Rough figures, taken from calculations and perturbed at random

| crystal | space group | case | method | remark | result |
|---|---|---|---|---|---|
| 4H-carborundum | P6₃mc | nearest-neighbor Sc_Si–Mg_Si pair | approximate HSE06 | - | pairing energy (energy released on pairing) for (Mg_Si-Sc_Si) (q = -2) from Mg_Si (q = -1) + Sc_Si (q = -1) -0.67 eV |
| 2H-MoS2 | P63/mmc | F on S's site next to Ti on Mo's site | approximate HSE06 | - | pairing energy (energy released on pairing) for EF at the VBM 1.34 eV |
| α-quartz germanium oxide | - | nearest-neighbor Hᵢ–Hᵢ pair | approximate HSE06 | the host may rearrange around H_i(-1) | pairing energy (energy released on pairing) for EF at the CBM 0.74 eV |
| tetragonal strontium titanium oxide | I4/mcm | nearest-neighbor Hᵢ–Mg_Ti pair | approximate HSE06 | sensitive to the host's soft mode; the perfect host can distort, which the reference lacks | pairing energy (energy released on pairing) for (Mg_Ti-Hᵢ) (q = -1) from Mg_Ti (q = -2) + Hᵢ (q = +1) 0.06 eV |
| monoclinic hafnium dioxide | P2₁/c | nearest-neighbor V_O–V_O pair | approximate HSE06 | - | pairing energy (energy released on pairing) for (V_O-V_O) (q = -3) from V_O (q = -2) + V_O (q = -1) 0.09 eV |
| magnesium monoxide | Fm-3m | nearest-neighbor Ga_Mg–B_Mg pair | approximate HSE06 | - | pairing energy (energy released on pairing) for (B_Mg-Ga_Mg) (q = +2) from B_Mg (q = +1) + Ga_Mg (q = +1) -0.39 eV |
| alpha-quartz silicon(IV) oxide | - | nearest-neighbor Liᵢ–V_Si pair | approximate HSE06 | the host may rearrange around v_Si–Li_i(-1); the host may rearrange around v_Si(-2) | pairing energy (energy released on pairing) for (V_Si-Liᵢ) (q = -1) from V_Si (q = -2) + Liᵢ (q = +1) 4.21 eV |
| α-gallium mononitride | - | nearest-neighbor Li_Ga–F_N pair | approximate HSE06 | - | pairing energy (energy released on pairing) for (F_N-Li_Ga) (q = +1) from F_N (q = +2) + Li_Ga (q = -1) 2.37 eV |